| Compound | Symmetry | Case | Method | Remark | Result |
|---|---|---|---|---|---|
| FrAg5S3 | Pmma | neutral Ag monovacancy, silver chemical potential at its upper limit | ML-r²SCAN | - | E_f 0.43 eV |
| Tl4H2BrCl | P2/m | - | ML-HSE06 | - | predicted bandgap energy 2.04 eV |
| Ir2P deposited on 3C-SiC(110) | - | - | ML-r2SCAN with HSE06 band edges | this method failed a lab check | Schottky barrier height for electrons 0.59 eV |
| Ba2LaRh | P4/nmm | neutral Ba vacancy, Ba-rich | ML-r²SCAN | - | E_f 1.24 eV |
| cubic CaO(100)/cubic GeTe(110) heterojunction | - | - | ML-r2SCAN+rVV10 with HSE06 band edges | - | hole barrier from CaO into GeTe -2.17 eV |
| ZnBr2 | P-3m1 | (01-12) surface | ML-r2SCAN+rVV10 | - | ionisation energy 7.11 eV |
| La4InBiN(130) slab | Cmcm | - | ML-r²SCAN | - | surface energy γ 0.73 J/m2 |
| monolayer HfS2 on Sn(100) | - | - | ML-r2SCAN+rVV10 with HSE06 band edges | this method failed a lab check | Schottky barrier height for electrons 0.28 eV |